Estimates, from a fitted model

# ML-estimated volume per atom [Å³ per atom]; ML-estimated θ_D [K]
DyNi₂Sn = 16.9, 290
LiH$_4$Se$_4$SO$_6$F$_3$ = 14.2, 220
SrCrGe$_2$H$_6$NO$_5$ = 11.1, 370
Ta$_2$SMn$_3$ = 13.6, 360
Lu$_2$GeSO$_4$ = 14.1, 350
SrSi$_6$Te$_8$F$_4$ = 28, 170
FeC$_4$Cl$_2$O$_4$ = 18.5, 220
RbCu$_2$Ge (Fm$\bar{3}$m, no. 225) = 24, 190
Sr$_3$CrInO$_6$ = 13.8, 430
Ca2P3GaO11 = 11.9, 510
Sr$_4$Mg$_3$Al$_4$Mo$_2$O$_{19}$ = 13.3, 490
BiH6C3S2I2As = 18.5, 150
Lu2CuTe2Mo2O14 (P-1) = 13.9, 310
Cs$_2$Co$_2$As$_2$C$_8$O$_{13}$ = 17.4, 260
K$_2$RhO$_3$ = 16.9, 270
Cd$_4$Ga$_4$SnS$_{12}$ = 23, 250